Compound; Space group; Theory; Maximum phonon frequency [cm^-1]
Ba3La(BO3)3; Fdd2; ML-DFT-r2SCAN; 1338
AgZn2GaS4; I-42m; ML-DFT-r2SCAN; 374
K7LiCa8I24; P-1; ML-r²SCAN+rVV10; 224
Al2Zn; I4/mmm; ML-DFT-r2SCAN; 303
Tl2ZnNbSe4; Fddd; ML-r²SCAN+rVV10; 315
ordered Sc0.5In0.5N; Pmc21; ML-DFT-r2SCAN; 698
Sr3CoRhO6; P-1; ML-r²SCAN+U; 652
Mn2Zr3O8; C2/c; ML-r²SCAN+U; 699
YTe3As6; P312; ML-r²SCAN+rVV10; 250
Cs2K2Ac2Ge2S19; P21; ML-r²SCAN+rVV10; 501
BiYF6; R-3; ML-DFT-r2SCAN; 536
Mg2Be3ZnS6; P4/nbm; ML-DFT-r2SCAN; 636
AlCrSbO6; P42nm; ML-r²SCAN+U; 820
BaTi2O5; Pmmn; ML-DFT-r2SCAN; 940
Cs2K2O3; R3c; ML-r²SCAN+rVV10; 596
Sr2Cu2ZnO2Te2; I4/mmm; ML-DFT-r2SCAN; 500